Approximate values from a learned model for materials that may not exist

Nb3O7F [Cmmm, orthorhombic] / ML-HSE06 / clamped-ion dielectric permittivity ε(∞): 5.24
MnCuB2Ru [Fmm2, orthorhombic] / ML-r2SCAN / estimated VBM–CBM gap: 0.00 eV